ML-r2SCAN with hybrid band edges predicts that the amorphous Y0.7Pr0.3O1.5/gallium nitride heterojunction (remark: a learned potential made the glass; this method failed a lab check; 4f levels left out) has an electron barrier of 1.41 eV.
ML-r2SCAN with hybrid band edges predicts that amorphous B0.6Al0.4O0.91N0.39 on GaSb (remark: a learned potential made the glass; this method failed a lab check) has an electron barrier of 3.27 eV.
ML-r2SCAN with hybrid band edges predicts that amorphous B2Si2O7 on 4H-SiC (remark: a learned potential made the glass; this method failed a lab check) has an electron barrier of 3.59 eV.
ML-r2SCAN with hybrid band edges, after melting in r2SCAN gives the amorphous zirconia/Ga2AsP heterojunction (remark: this method failed a lab check) an electron barrier of 1.06 eV.
ML-r2SCAN with hybrid band edges predicts that amorphous Ti0.8Si0.2O2 on 4H-SiC (remark: a learned potential made the glass; this method failed a lab check) has an electron barrier of -0.03 eV.
ML-r2SCAN with hybrid band edges gives the amorphous Ca0.6Ga0.4O1.2/4H-SiC heterojunction (remark: a learned potential made the glass; this method failed a lab check) an electron barrier of -0.56 eV.
ML-r2SCAN with hybrid band edges predicts that the amorphous Be0.6La0.4O1.03N0.11/indium antimonide heterojunction (remark: a learned potential made the glass; this method failed a lab check) has an electron barrier of 3.30 eV.
ML-r2SCAN with hybrid band edges predicts that the amorphous Ho0.7Sc0.3O1.5/gallium nitride heterojunction (remark: a learned potential made the glass; this method failed a lab check; 4f levels left out) has an electron barrier of 1.43 eV.
ML-r2SCAN with hybrid band edges gives the amorphous HoSmO3/Ga2AsP heterojunction (remark: a learned potential made the glass; this method failed a lab check; 4f levels left out) an electron barrier of 1.28 eV.
ML-r2SCAN with hybrid band edges gives amorphous Y0.6Mg0.4O1.3 on monolayer WS2 (remark: a learned potential made the glass; this method failed a lab check) an electron barrier of 3.03 eV.
ML-r2SCAN with hybrid band edges predicts that the amorphous Sn0.7Ga0.3O1.85/SiGe heterojunction (remark: a learned potential made the glass; this method failed a lab check) has an electron barrier of -1.09 eV.
ML-r2SCAN with hybrid band edges predicts that amorphous Ge0.9Ta0.1O2.05 on GaN (remark: a learned potential made the glass; this method failed a lab check) has an electron barrier of 1.10 eV.